# Machine-learning estimates for known or invented materials

[ML-HSE06] orthorhombic ScCu5O4 (Pbcn): estimated electronic band gap = 2.3 eV
[ML-r2SCAN] trigonal IrInScO6 (P321): estimated electronic band gap = 0.7 eV
[ML-r2SCAN+rVV10] Ag(111)/YTaO4(−111) (M′-fergusonite type) (remark: this method failed a lab check): work of separation W_sep = 0.6 J/m^2
[ML-r2SCAN+rVV10] orthorhombic Nb2PS10 (P2_12_12), (010) face: γ_surf = 0.2 J/m^2
[ML-r2SCAN, quasi-harmonic to first order] cubic Ni2MgBr6 (Pa-3): direction-averaged linear expansion coefficient α_L(300 K) computed with the r2SCAN functional = 20 10⁻⁶/K
[ML-HSE06 + spin-orbit coupling] junction between Al0.75Ga0.25P0.8125Sb0.1875 and Ga0.875Al0.125As, strained to GaAs (110) (remark: this method failed a lab check): valence band step from Al0.125Ga0.875As to Al0.75Ga0.25P0.8125Sb0.1875 = -0.3 eV
[an ML model of a dielectric-dependent hybrid + spin-orbit coupling] junction between β-Ga1.25Al0.75O3 and β-Ga0.75Al1.25O3, strained to β-Al0.5In0.25Ga1.25O3 (010) (remark: this method failed a lab check): conduction band step from β-Al0.75Ga1.25O3 to β-Al1.25Ga0.75O3 = 0.5 eV
[ML-HSE06] orthorhombic ZnCd2Se2S (Cmc2_1), lithium incorporated on the cadmium sublattice (remark: further charges may be stable): transition level ε(-/0) measured from the VBM = 0.1 eV
[ML-r2SCAN] Hf3In2Ga (Cmcm): elastic shear modulus = 59 GPa
[ML-r2SCAN with HSE06's shift] Te0.92Sb0.06Ag0.02 glass (remark: a learned potential made the glass; this method failed a lab check): estimated Tauc gap = 0.4 eV
[ML-HSE06] orthorhombic GdKOF2 (Pnma), (201) face, from the bulk band edges: ionization energy = 5.8 eV
[ML-r2SCAN] La2NiRh (Amm2): enthalpy of formation = -0.5 eV per atom
[ML-HSE06 + spin-orbit coupling] junction between Zn0.875Mg0.125Se0.6875Te0.3125 and AlSb0.5As0.5, strained to In0.375Ga0.625As (001) (remark: this method failed a lab check): conduction band step from Zn0.875Mg0.125Se0.6875Te0.3125 to AlAs0.5Sb0.5 = 0.2 eV
[ML-PBEsol] orthorhombic Cu5Rb3S5 (C222_1), (100) face: E_vac − E_F = 3.6 eV
[ML-r2SCAN] ScInBi2O8 (P2/c): bulk elastic modulus = 150 GPa
[ML-r2SCAN] amorphous HfO2 with a PbMn metal gate (remark: a learned potential made the glass): W_sep (unrelaxed) = 0.2 J/m^2
[ML-r2SCAN] hexagonal Be2ZnSe3 (P6_3mc): elastic shear modulus = 44 GPa
[ML-r2SCAN] cubic Ni4VZr (F-43m): elastic shear modulus = 94 GPa
[ML-r2SCAN with HSE06 band edges] kotoite-type Mg3B2O6, aluminum incorporated on the magnesium sublattice, growth conditions most conducive to defect formation (remark: further charges may be stable): defect formation energy at mid-gap = 0.3 eV
[ML-HSE06 + spin-orbit coupling] Cd0.0625Mg0.9375S/GaSb on GaAs(001) (remark: this method failed a lab check): conduction band step from Cd0.0625Mg0.9375S to GaSb = -0.3 eV
[an ML model of the study of adsorption in HSE06 (starting from r2SCAN's structures)] orthorhombic Ga2SrO4 (Cmcm), (001) face: energy of adsorption of NH from the Heyd–Scuseria–Ernzerhof (HSE06) functional = 1.8 eV
[ML-r2SCAN] amorphous Al2O3 with a largely disordered MgRu metal gate (remark: a learned potential made the glass): W_sep (unrelaxed) = 3.3 J/m^2
[ML-r2SCAN+rVV10 with HSE06 band edges] HfTe2/1L-PbI2 junction (remark: this method failed a lab check): n-type barrier height = 0.6 eV
[ML-r2SCAN] orthorhombic Be3CuBS5 (C222_1), temperature: 300: isotope-pure κ_ph at T = 300 K, averaged over directions (BTE, r2SCAN) = 17 W/mK
[ML-r2SCAN+U] rhombohedral CuGa2KO4 (R-3m): bulk elastic modulus = 140 GPa
[ML-r2SCAN on a learned potential's paths] trigonal Ru2SrO6 (P-31m), V_Sr migration, ion charge: 2, path: the easiest: migration barrier = 2.2 eV
[ML-HSE06 + spin-orbit coupling] junction between Al0.9375Ga0.0625As0.375P0.625 and Al0.375In0.625P, strained to InP (110) (remark: this method failed a lab check): valence band step from In0.625Al0.375P to Al0.9375Ga0.0625As0.375P0.625 = 0.0 eV
[ML-r2SCAN+rVV10] orthorhombic PaHf2Na3Br15 (Iba2) (remark: without LO-TO splitting): highest-frequency Γ mode without LO–TO splitting = 247 cm⁻¹
[ML-r2SCAN+rVV10] trigonal BiSiS3 (P-31m): effective hole mass = 0.8 m_0
[ML-r2SCAN] orthorhombic Co5CsTe8 (Pmmn): ħω_p = 1.4 eV
[ML-r2SCAN+rVV10] amorphous Si92Co8 oxynitride with 50% N (remark: a learned potential made the glass): energy of formation ΔE_f = -1.9 eV per atom
[ML-r2SCAN] amorphous Co68Zr11P21 (remark: a learned potential made the glass; the modulus is about 15% above a fully relaxed glass's): elastic modulus = 163 GPa